Estimates for ideal, clean interfaces

Within ML-predicted r²SCAN+rVV10, P-3m1 Ti2O(10-10) on C2/m Ti8Se3(001) is found to have a work of separation of 3.53 J/m².
Within ML-predicted r²SCAN+rVV10, PrMg(100) (Pm-3m) on a Ti(10-11) (P6_3/mmc) substrate is found to have a work of separation of 2.57 J/m².
Within ML-predicted r²SCAN+rVV10, BaSrTi2O6(110) (I4mm) [perovskite (100)] on an AlInN2(100) (Pmc2_1) [wurtzite (11-20)] substrate is found to have a work of separation of 2.7 J/m².
Pm-3m YPd3(110) on Fm-3m Rb2SnCl6(110) was studied in ML-predicted r²SCAN+rVV10 (remark: this method failed a lab check: work of separation), where its work of separation equals 1.54 J/m².
Within ML-predicted r²SCAN+rVV10, RuO2(110) (P4_2/mnm) on a Cr5B3(112) (I4/mcm) substrate is found to have a work of separation of 4.25 J/m².
CuCl(110) (F-43m) on a Rb2O(110) (Fm-3m) substrate was studied in ML-predicted r²SCAN+rVV10, where its work of separation equals 0.98 J/m².
Within ML-predicted r²SCAN+rVV10, HfSiS(001) (P4/nmm) on a HfGeO4(001) (I4_1/a) substrate (remark: this method failed a lab check: work of separation) is found to have a work of separation of 1.34 J/m².
Within ML-predicted r²SCAN+rVV10, Ir(100) (Fm-3m) on a Ti3Al(10-10) (P6_3/mmc) substrate is found to have a work of separation of 6.2 J/m².
ZnO(10-10) (P6_3mc) on a ScN(100) (Fm-3m) substrate was studied in ML-predicted r²SCAN+rVV10, where its work of separation equals 1.42 J/m².
P-3m1 SrMg2Sb2(0001) on Fm-3m ThO2(111) was studied in ML-predicted r²SCAN+rVV10, where its work of separation equals 0.85 J/m².
P6/mmm SrAg5(0001) on R-3m CdCl2(0001) was studied in ML-predicted r²SCAN+rVV10 (remark: this method failed a lab check: work of separation), where its work of separation equals 0.4 J/m².
LaPd3(100) (Pm-3m) on an AuBr(001) (P4_2/ncm) substrate was studied in ML-predicted r²SCAN+rVV10 (remark: this method failed a lab check: work of separation), where its work of separation equals 1.2 J/m².
Within ML-predicted r²SCAN+rVV10, Na(100) (Im-3m) on an YPtSb(100) (F-43m) substrate (remark: this method failed a lab check: work of separation) is found to have a work of separation of 0.95 J/m².
Within ML-predicted r²SCAN+rVV10, Sr2Ge(100) (Pnma) on a ZnO(10-10) (P6_3mc) substrate is found to have a work of separation of 1.62 J/m².
Within ML-predicted r²SCAN+rVV10, CaHCl(001) (P4/nmm) on a Ca4Al6O13(100) (I-43m) substrate is found to have a work of separation of 0.52 J/m².
Within ML-predicted r²SCAN+rVV10, SrAg5(10-10) (P6/mmm) on a Ni(111) (Fm-3m) substrate is found to have a work of separation of 2.39 J/m².